Machine-learning estimates, not calculations

When beryllium-vacancy-assisted migration of beryllium-site lutetium in wurtzite BeO (P6_3mc) (singly negative) is calculated with ML-predicted r²SCAN, the migration barrier is 2.49 eV.

When scandium-vacancy-assisted migration of scandium-site sodium in bixbyite Sc2O3 (Ia-3) (net charge -5) is calculated with ML-r²SCAN, the migration barrier is 2.34 eV.